Machine-learning estimates, not calculations

[surrogate HSE06] ordered Hf0.5Zr0.5O2 [#7], scandium-potassium pair (Sc_Zr–K_Hf), ordered alloy: binding energy (positive if they attract) (K_Hf(-1) + Sc_Zr(-1) → K_Hf–Sc_Zr(-2)) = 0.26 eV
[surrogate r2SCAN] monoclinic hafnium oxide [#14], interstitial nitrogen (N_i) diffusion, q=+3: migration barrier = 1.87 eV
[surrogate HSE06] 4H-silicon carbide [#186], interstitial cobalt (Co_i) diffusion, q=+2: migration barrier = 2.43 eV
[estimated HSE06] rhombohedral lanthanum aluminate, phosphorus-nickel pair (P_Al–Ni_La): binding energy (positive if they attract) (Ni_La(-1) + P_Al(0) → Ni_La–P_Al(-1)) = 1.05 eV
[ML-HSE06] monoclinic zirconia [#14], chlorine-tungsten pair (Cl_i–W_Zr) (remark: shallow levels aren't counted): transition level above valence band (+2/+1) = 2.68 eV
[estimated HSE06] cubic scandium oxide, carbon-chlorine pair (C_i–Cl_O): binding energy (positive if they attract) (Cl_O(-1) + C_i(-2) → Cl_O–C_i(-3)) = 0.57 eV
[ML-HSE06] diamond cubic silicon, oxygen-sodium pair (O_i–Na_i): binding energy (positive if they attract) (Na_i(+1) + O_i(0) → Na_i–O_i(+1)) = 0.35 eV
[ML-r2SCAN] β-gallium oxide [#12], interstitial tungsten (W_i) diffusion, q=+2: migration barrier = 1.2 eV
[surrogate r2SCAN] Al2O3 [R-3c], Ta migration by the interstitial mechanism, corundum, charge +1: migration barrier = 2.78 eV
[ML-estimated HSE06] zircon-type hafnium silicate, nitrogen-beryllium pair (N_O–Be_Si) (remark: shallow levels aren't counted): transition level above valence band (+5/+4) = 0.49 eV
[estimated HSE06] wurtzite beryllium oxide [#186], diffusion of beryllium-site tungsten via beryllium vacancies, q=-2: migration barrier = 2.65 eV
[ML-estimated HSE06] rutile tin dioxide, tellurium-indium pair (Te_O–In_Sn): binding energy (positive if they attract) (In_Sn(-1) + Te_O(+2) → In_Sn–Te_O(+1)) = 1.36 eV